Estimates, from a fitted model

# ML-estimated formation enthalpy per atom [eV per atom]; ML-estimated modulus of rigidity [GPa]; ML-estimated highest phonon frequency [cm⁻¹]; ML-estimated Young's modulus [gigapascals]; ML-estimated hardness [GPa]
Nd(SeO3)F (P2_1/c): -2.62 31.4 810 80 3.46
LiMgF3: -3.63 52 540 125 2.86
CsGaF4: -3.07 19.3 590 48.5 2.14
GeBMo: -0.32 149 580 363 12.4
MnH2GeO5 (C2/c): -1.61 46.9 2200 118 6.4
SiPb: 0.25 26.6 360 65 2.56
LiBrO3: -0.74 19.4 820 48.0 2.56
BaNbF7 (P2_1/m): -3.64 22.5 670 57 2.18